The ML-estimated Young's modulus shown by PbFeEr is 100 GPa.
The ML-estimated fundamental gap shown by AgZnAsSe₃ is 2.4 eV.
The ML-estimated minimum direct gap shown by Ga₃Al₃C₃N₇ is 5.30 eV.
The ML-estimated enthalpy of formation shown by Zn₂Ge₂H₂S₇ is -0.51 eV per atom.
The ML-estimated modulus of compression shown by Ta0.42W0.58B is 386 GPa.
The ML-estimated fundamental gap shown by Ta₀.₇₅Nb₀.₂₅Br₅ is 1.9 eV.
The ML-estimated modulus of compression shown by Ga₂Al₄Eu₂Se₁₁ is 33.4 GPa.
The ML-estimated dielectric constant shown by NiMnEu₂O₆ is 23.8.